Surrogate-model predictions

compound & method & remark & ideal work of separation [J/m2] \\
\hline
cubic YH2 (111)/orthorhombic Cu3Ge (001) interface & estimated r2SCAN+rVV10 & - & 1.84 \\
I4/mmm Ba4Sb2O(001) on C2/c BiVO4(010) & estimated r2SCAN+rVV10 & - & 1.03 \\
orthorhombic Hf3AlN (010)/cubic LaZn (110) interface & estimated r2SCAN+rVV10 & - & 2.82 \\
Im-3m Nb(110) on Pnnm Pd2B(101) & estimated r2SCAN+rVV10 & - & 4.17 \\
rhombohedral CaCO3 (21-34)/tetragonal Cu2ZnGeS4 (110) interface & estimated r2SCAN+rVV10 & - & 0.66 \\
cubic PrPt2 (110)/rhombohedral RbPrSe2 (10-14) interface & estimated r2SCAN+rVV10 & this method failed a lab check: work of separation & 1.09 \\
P42/mnm ZnSb2O6(100) on Fm-3m NaF(100) & estimated r2SCAN+rVV10 & - & 0.28 \\
cubic AlSb (100)/tetragonal Ba3TiS5 (001) interface & estimated r2SCAN+rVV10 & - & 1.3 \\
orthorhombic SrRuO3 (100)/trigonal Si3N4 (10-10) interface & estimated r2SCAN+rVV10 & this method failed a lab check: work of separation & 3.09 \\
monoclinic TiS3 (001)/rhombohedral CaPtF6 (01-12) interface & estimated r2SCAN+rVV10 & - & 0.25 \\
cubic V3Si (100)/cubic CoAl (100) interface & estimated r2SCAN+rVV10 & - & 5.84 \\
rhombohedral YI3 (0001)/tetragonal CaCrO4 (100) interface & estimated r2SCAN+rVV10 & - & 0.27 \\